* AlCu$_6$Zn$_2$(0 0 1) (Cmmm): ML-r²SCAN work function 4.6 eV